Q: What does ML-DFT-HSE06 give for a (0001)-oriented surface of LaAgOSe (R-3m) (from the bulk band edges)?
A: The ionization potential (IP) is 5.35 eV.

Task: estimate the ML-DFT-r2SCAN result for a (100)-oriented surface of OPd5V2 (Immm).
Answer: E_surf 1.62 J/m^2

Task: estimate the ML-r2SCAN+rVV10 result for glassy Sn–La–In–Te (32 at.% Sn, 23 at.% La, 8 at.% In and 37 at.% Te) (remark: a learned potential made the glass).
Answer: tensile modulus 36.4 GPa

Task: estimate the ML-DFT-r2SCAN result for Si2Ge6Te3S9 (Ima2) (at 300 K).
Answer: lattice thermal conductivity κl in the absence of isotopic disorder 0.85 W/m-K

Q: What does ML-r2SCAN+rVV10 give for I4/mmm In(101) on Fm-3m Mg2Si(111) (remark: this method failed a lab check)?
A: The interfacial work of separation is 0.90 J/m^2.

Task: estimate the ML-DFT-r2SCAN result for Na6NCl3 (P-4m2).
Answer: mh 9.2 m_e

Q: What does ML-DFT-r2SCAN give for HoMgMo2O8 (P2/c)?
A: The mh is 7.9 m_e.

Task: estimate the ML-DFT-r2SCAN result for Al2In6Ga3Os (Cmmm).
Answer: predicted Eg 0.00 eV